| crystal | space group | case | theory | remark | result |
|---|---|---|---|---|---|
| bilayer of VTe2 | - | - | ML-r2SCAN+rVV10 | this method failed a lab check | work of separation 0.361 J/m² |
| monolayer WSi2N4 on Pb(111) | - | - | ML-r2SCAN+rVV10 | - | unrelaxed work of separation 0.31 J/m² |
| B27-TiB(001) on cubic SrO(100), coincidence cell 2 | - | - | ML-r2SCAN+rVV10 | this method failed a lab check | work of separation 1.45 J/m² |
| Ca4TiO5 | I-4, no. 82 | (110) face | ML-r2SCAN | - | surface energy 0.74 J/m² |
| non-crystalline Zn0.4Sn0.34In0.26Ox | - | - | ML-r2SCAN+rVV10 | a learned potential made the glass | formation energy -1.70 eV/atom |
| CuHgGePO2 | P21 | (001) surface | ML-r2SCAN | - | surface energy 0.25 J/m² |
| Sc7NbY | R3, no. 146 | (0001) face | ML-r2SCAN | - | surface energy 1.25 J/m² |
| GeRu2O7 | P-1, no. 2 | - | ML-r2SCAN+rVV10 | - | estimated band gap 0.20 eV |
| non-crystalline Sn0.59Si0.41O2 | - | - | ML-r2SCAN+rVV10 | a learned potential made the glass | Young's modulus 86 GPa |
| hexagonal Si3N4(11-20) on tetragonal BaAl2Te4(100) | - | - | ML-r2SCAN+rVV10 | this method failed a lab check | work of separation 0.98 J/m² |
| cubic BaZrO3(100) with a rhombohedral B6As(0001) overlayer | - | - | ML-r2SCAN+rVV10 with HSE06 band edges | - | valence offset (film less substrate) 1.50 eV |
| Cs2K2NpSe4 | C2/m, no. 12 | - | ML-r2SCAN+rVV10 | - | mean electron mass 9.3 electron masses |
| Si/GaP0.1875As0.8125, strained to GaP (001) | - | - | ML-HSE06 + SOC | this method failed a lab check | hole barrier from the first layer into the second -0.38 eV |
| HfCoCr | Pnma, no. 62 | (101) face | ML-RPBE | - | adsorption energy of NH by RPBE -1.37 eV |
| non-crystalline Ge0.16As0.6Te0.24 | - | - | ML-r2SCAN+rVV10 | a learned potential made the glass | density 5.08 g/cm³ |
| Ti2Tc2C3 | C2/m, no. 12 | (30-1) face | ML-r2SCAN | - | work function 4.21 eV |